Surrogate-model predictions

Q: What does ML-r²SCAN+rVV10 give for TaAs(001) [I4₁md] on Dy(101̄1) [P6₃/mmc]?
A: The work of separation is 3.49 J/m².

Q: What does ML-r²SCAN+rVV10 give for ScAlN₂(100) [Pmc2₁] [wurtzite (11-20)] on TlF₃(010) [Pnma]?
A: The work of separation is 3.11 J/m².

Q: What does ML-r²SCAN+rVV10 give for Cmcm ScGe(001) on Pnnm FeP2(010) (remark: this method failed a lab check: work of separation)?
A: The work of separation is 2.1 J/m².

Q: What does ML-r²SCAN+rVV10 give for Co₂FeAl(100) [Fm3̄m] on W(100) [Im3̄m]?
A: The work of separation is 5.02 J/m².

Task: estimate the ML-r²SCAN+rVV10 result for Y₄C₅(100) [Pbam] on GeO₂(110) [P4₂/mnm] (remark: this method failed a lab check: work of separation).
Answer: work of separation 1.87 J/m²

Task: estimate the ML-r²SCAN+rVV10 result for F-43m SiC(110) on P42/nmc HfO2(100).
Answer: work of separation 2.22 J/m²

Q: What does ML-r²SCAN+rVV10 give for Cd(101̄1) [P6₃/mmc] on Sr₂Nb₅O₉(001) [P4/mmm]?
A: The work of separation is 0.96 J/m².

Q: What does ML-r²SCAN+rVV10 give for MgSb₂O₆(001) [P4₂/mnm] on KLaTe₂(101̄4) [R3̄m]?
A: The work of separation is 1.67 J/m².